crystal & space group & theory & result \\
\hline
Sr$_2$LaTaO$_6$ & I4/m & ML-DFT (r2SCAN) & mean longitudinal polar phonon 64.3 meV \\
Pr$_4$O$_4$S$_3$ & Amm2 & ML-DFT (r2SCAN) & largest harvesting figure 4.07 GPa \\